Estimates for ideal, clean interfaces

Crystal & Theory & Ideal work of separation [J m-2] \\
\hline
CaTi₂O₄(001) [Cmcm]/TaB(010) [Cmcm] interface & ML-r2SCAN+rVV10 & 3.19 \\